Neural-network predictions for known or invented materials:

With an ML model of a learned potential, we obtain for amorphous Si43Y33Ta24 oxynitride with 14% N a mass density ρ_m of 4.88 g/cm³. Calculations on a (211) slab of cubic GaSc3 (Pm-3m, No. 221) with ML-r²SCAN yield a surface energy of 1.39 J/m^2. Calculations on a tetragonal TaRu(110)/cubic GaAs(100) junction, coincidence cell 3 with ML-r2SCAN+rVV10 (remark: this method failed a lab check) yield a W_sep of 3.04 J/m^2. With ML-r²SCAN, we obtain for a (010) slab of monoclinic Cr4AgTl3O14 (C2/c, No. 15) a surface energy of 0.18 J/m^2.